- Er2TiS5 (Pnma): ML-r2SCAN+rVV10 electron effective mass m$_{n}$* (density of states) 2.7 m_e
- FeNiSb$_{2}$Zr$_{2}$ (R3m): ML-GW (G0W0 from r2SCAN) predicted lowest direct bandgap including spin-orbit interaction 1.33 eV